## CuSrSi$_{4}$N$_{10}$ (P4/ncc), Sr vacancy diffusion, ion charge: 2, path: the easiest
ML-r2SCAN on a learned potential's paths results
migration barrier E$_{m}$: 2.92 eV

## strontium zirconium titanium oxide (Sr$_{4}$ZrTi$_{3}$O$_{12}$) (I4mm), Sr vacancy diffusion, ion charge: 2, path: the easiest
ML-r2SCAN on a learned potential's paths results
migration barrier E$_{m}$: 3.74 eV

## SrGe2O5 (P-1), Sr migration by the vacancy mechanism, charge: 2, path: the easiest
ML-HSE06 on a learned potential's paths results
migration barrier E$_{m}$: 3.21 eV

## neodymium magnesium nickel oxide (Nd$_{2}$MgNiO$_{6}$) (R$\bar{3}$), Nd vacancy diffusion, ion charge: 1, path: the easiest
ML-r2SCAN+U on a learned potential's paths results
migration barrier E$_{m}$: 3.25 eV

## manganese carbide (Mn$_{2}$C) (Pbcn), C vacancy diffusion, path: the easiest
ML-r2SCAN on a learned potential's paths results
migration barrier E$_{m}$: 1.46 eV

## Au2Mn2O7 (Fd-3m), Au migration by the vacancy mechanism, charge: 3, path: the easiest
ML-r2SCAN+U on a learned potential's paths results
migration barrier E$_{m}$: 1.95 eV

## Ca$_{2}$SiO$_{4}$ (calcium orthosilicate) (P2$_{1}$/c), Ca vacancy diffusion, ion charge: 2, path: the easiest
ML-r2SCAN on a learned potential's paths results
migration barrier E$_{m}$: 1.47 eV

## GaP (F-43m), Ga migration by the vacancy mechanism, charge: 3, path: the easiest
ML-r2SCAN on a learned potential's paths results
migration barrier E$_{m}$: 2.02 eV

## HfZr3O8 (P-43m), Zr migration by the vacancy mechanism, charge: 2, path: the easiest
ML-HSE06 on a learned potential's paths results
migration barrier E$_{m}$: 2.72 eV

## Ba$_{3}$PO$_{2}$N$_{2}$H (C2/c), H vacancy diffusion, ion charge: 2, path: the easiest
ML-r2SCAN on a learned potential's paths results
migration barrier E$_{m}$: 1.01 eV

## cadmium zinc selenide (CdZnSe$_{2}$) (R3m), interstitial Zn (Zn$_{i}$) diffusion, ion charge: 2, path: the easiest
ML-r2SCAN+rVV10 on a learned potential's paths results
migration barrier E$_{m}$: 0.70 eV

## barium strontium tin sulfide (BaSr$_{2}$SnS$_{4}$) (Imma), Sn vacancy diffusion, ion charge: 1, path: the easiest
ML-r2SCAN on a learned potential's paths results
migration barrier E$_{m}$: 1.92 eV

## lutetium hafnium nitride (Lu$_{6}$Hf$_{3}$N$_{10}$) (C2/m), Lu vacancy diffusion, ion charge: 3, path: the easiest
ML-HSE06 on a learned potential's paths results
migration barrier E$_{m}$: 2.68 eV

## AcCo4O8 (P-1), Ac migration by the interstitial mechanism, charge: 1, path: the easiest
ML-r2SCAN on a learned potential's paths results
migration barrier E$_{m}$: 1.98 eV

## Cu$_{2}$SrSiS$_{4}$ (Cc), Sr vacancy diffusion, ion charge: 1, path: the easiest
ML-r2SCAN on a learned potential's paths results
migration barrier E$_{m}$: 1.14 eV

## FeLiSi$_{2}$O$_{6}$ pyroxene (C2/c), Li vacancy diffusion, ion charge: 1, path: the easiest
ML-HSE06 on a learned potential's paths results
migration barrier E$_{m}$: 1.21 eV

## CoTa$_{2}$O$_{6}$ (cobalt(II) tantalate) (C2/c), O vacancy diffusion, ion charge: -2, path: the easiest
ML-HSE06 on a learned potential's paths results
migration barrier E$_{m}$: 0.93 eV

## tungsten rhenium nitride (WRe$_{2}$N) (P$\bar{6}$m2), N vacancy diffusion, path: the easiest
ML-r2SCAN on a learned potential's paths results
migration barrier E$_{m}$: 2.98 eV

## NaBa2AcTe4 (P2/m), Ba migration by the interstitial mechanism, charge: 1, path: the easiest
ML-r2SCAN+rVV10 on a learned potential's paths results
migration barrier E$_{m}$: 0.74 eV

## zinc lead oxide (Zn$_{2}$PbO$_{4}$) (P4$_{1}$22), interstitial Zn (Zn$_{i}$) diffusion, ion charge: 2, path: the easiest
ML-r2SCAN on a learned potential's paths results
migration barrier E$_{m}$: 0.31 eV

## Ti4Ta2O13 (C2/m), O migration by the vacancy mechanism, charge: 2, path: the easiest
ML-HSE06 on a learned potential's paths results
migration barrier E$_{m}$: 0.89 eV

## radium zinc uranium oxide (Ra$_{2}$ZnUO$_{6}$) (Fm$\bar{3}$m), interstitial Zn (Zn$_{i}$) diffusion, ion charge: 2, path: the easiest
ML-HSE06 on a learned potential's paths results
migration barrier E$_{m}$: 0.45 eV

## hafnium tin selenide (HfSnSe$_{2}$) (P4/mmm), Sn vacancy diffusion, ion charge: 2, path: the easiest
ML-r2SCAN+rVV10 on a learned potential's paths results
migration barrier E$_{m}$: 0.79 eV

## BeAl$_{2}$O$_{4}$ (beryllium aluminium oxide) (Fd$\bar{3}$m), O vacancy diffusion, ion charge: -2, path: the easiest
ML-r2SCAN on a learned potential's paths results
migration barrier E$_{m}$: 1.63 eV